# Neural-network predictions for real and hypothetical materials

[ML-BEEF-vdW, on RPBE's structures] (101̄)-oriented TiHfS₃ surface (C2/m, No. 12): adsorption energy of N by BEEF-vdW = 0.3 eV
[ML-r2SCAN] SnPd₆Sc (P4/mmm, No. 123): formation energy = -0.7 eV per atom